Estimates, from a fitted model

# ML-estimated band gap [eV]; ML-estimated static dielectric constant; ML-estimated maximum zone-centre phonon frequency [wavenumbers]; ML-estimated volume per atom [Å³]; ML-estimated formation energy [eV/at.]
ordered Cs4Cd1.5Hg1.5I10: 2.64 8 170 45.2 -1.13
Al2CdSi3Te10: 1.53 12 500 31.4 -0.37
RbCd4Ga5O12: 2.85 11 740 13.43 -1.89
Bi0.8La0.2I3: 1.81 10 160 43.3 -0.62
Hf0.4Ti0.6Se2: 0.24 60 280 22.9 -1.30
InSb0.76P0.24: 0.26 16 300 31.8 -0.18
Eu4CdIn2Br6O5: 2.24 11 460 22.4 -2.31
Rb2AgBiBr6 (space group I4/m): 2.10 13 180 35.1 -1.22
GdTm3S6: 2.08 17 340 22.5 -2.34
Nd3.8Pr0.2Ni3O8: 1.06 22 550 12.96 -2.72
In0.93K1.07Se2.3: 2.46 10 230 30.1 -1.02
Na3SBrO4: 6.20 5.8 1100 15.97 -2.00
MgGeAg2S4: 2.73 7.9 410 22.1 -0.66
H4CCl0.12N1.88O: 6.16 4.3 3600 9.10 -0.41
Ba3Ca5Ga2O11: 4.74 14 630 15.10 -2.98
Rb0.4Cs0.6F: 9.78 7.6 170 25.1 -2.87